Ba$_{0.95}$Zn$_{0.05}$CuSeF; ML-estimated electron work function; 5.09 eV